Nb2Si9Mo (No. 12) was studied in ML-r2SCAN, where its absorption of a small sphere in water (700 to 1350 nm) equals 2.6 μm²/μm³.